P8Pd3PtS7O21 [P21/c] by ML-r2SCAN → bulk modulus 15.8 GPa
Sr3Zn2O5 [Immm] by ML-r2SCAN+U+rVV10 → bulk modulus 115 GPa
Cs4Sb2O5 [Cm] by ML-r2SCAN+rVV10 → bulk modulus 23.4 GPa
monoclinic Te₃Zr₂Fe₂ [C2/m] by ML-r2SCAN → bulk modulus 51.7 GPa
Ni8Ga7RhO16 [P1] by ML-r2SCAN → bulk modulus 146 GPa
triclinic ZnCd₃Pb₄N₆ [P1̄] by ML-r2SCAN → bulk modulus 46.2 GPa
ScRuB4 [Pbam] by ML-r2SCAN → bulk modulus 247 GPa
orthorhombic Ba₂Au₂ScP [Pmn2₁] by ML-r2SCAN → bulk modulus 44.5 GPa
triclinic NiPd₂Sn₈ [P1̄] by ML-r2SCAN → bulk modulus 73 GPa
Ba2Mg9Ag2Rh2Au [F-43m] by ML-r2SCAN → bulk modulus 50.2 GPa
trigonal BiInV₂O₈ [P3̄m1] by ML-r2SCAN → bulk modulus 101 GPa
cubic KTl₂MoF₆ [Fm3̄m] by ML-r2SCAN+U → bulk modulus 41.8 GPa
Ag3Ga2Al3 [Cmcm] by ML-r2SCAN → bulk modulus 86 GPa
rhombohedral BaRh(BO₃)₂ [R3̄] by ML-r2SCAN → bulk modulus 111 GPa
triclinic Cd₃Fe₁₂Co₂P₁₂O₅₀ [P1̄] by ML-r2SCAN+U → bulk modulus 132 GPa
MnRhTe4 [P2/m] by ML-r2SCAN+rVV10 → bulk modulus 42.8 GPa
Ta7Ga14Pt2Rh7Au [P321] by ML-r2SCAN → bulk modulus 185 GPa
monoclinic Si₂V₃Te₁₃ [P2₁/m] by ML-r2SCAN → bulk modulus 21.0 GPa
hexagonal Pd₄La₅ [P6̄m2] by ML-r2SCAN → bulk modulus 60 GPa
triclinic Co₄Al₁₁ [P1̄] by ML-r2SCAN → bulk modulus 135 GPa
triclinic Ca₃La₃Ga₆Ni₂ [P1̄] by ML-LDA → bulk modulus 60 GPa
monoclinic Ge₂MoO₆ [P2₁/c] by ML-r2SCAN+U → bulk modulus 225 GPa
cubic ZrGe₇F₃₂ [I4̄3m] by ML-r2SCAN → bulk modulus 14.6 GPa
tetragonal BaHgO₂ [I4/mcm] by ML-r2SCAN → bulk modulus 62 GPa